Output of a DFT surrogate for materials that may not exist (not simulated directly):

[ML-r²SCAN, averaged at 300 K, over all directions] AsH16C11O3 (P4_2/mnm, tetragonal): mean hole effective mass mh* = 7.0 m₀
[ML-r²SCAN+rVV10] Sn2(BiO4)F2·H2O (P2_1/c, monoclinic): hole effective mass mh* = 2.29 m₀
[ML-r2SCAN] CuZn3K2Ge6F4 (F222, orthorhombic): hole effective mass mh* = 0.51 m₀
[ML-r²SCAN+rVV10] SnNaBrF2 (P2_1/m, monoclinic): hole effective mass mh* = 1.56 m₀
[ML-r2SCAN] V2ScGdO8 (C2/m, monoclinic): hole effective mass mh* = 2.78 m₀
[ML-r²SCAN+rVV10] BeZnS2 (P-4m2, tetragonal): hole effective mass mh* = 0.71 m₀
[ML-r²SCAN+rVV10] C18H14CuN8O8S2 (P-1, triclinic): hole effective mass mh* = 14.2 m₀
[ML-r²SCAN+rVV10] C5H16Cl2ZnO9As2 (P-1, triclinic): hole effective mass mh* = 15.9 m₀
[ML-r2SCAN] AlCuSiSe4 (I-4, tetragonal): hole effective mass mh* = 1.52 m₀
[ML-r²SCAN+U] Sn2Co2BaO7 (C2/m, monoclinic): hole effective mass mh* = 5.3 m₀
[ML-HSE06] TaSmCa2O6 (P2_1, monoclinic): hole effective mass mh* = 4.9 m₀
[ML-r2SCAN] KNaMgSnSe4 (P422): hole effective mass mh* = 1.32 m₀
[ML-r²SCAN+U] Cr2Ca3O8 (Cmcm, orthorhombic): hole effective mass mh* = 6.5 m₀
[ML-r²SCAN+rVV10] CsRb2TlCl4 (P2/m): hole effective mass mh* = 4.3 m₀
[ML-r²SCAN+rVV10] Cd3Zn3BeGe8P14 (Cm, monoclinic): hole effective mass mh* = 0.40 m₀
[ML-r²SCAN+rVV10] SnBe13Te14 (P3m1, trigonal): hole effective mass mh* = 0.48 m₀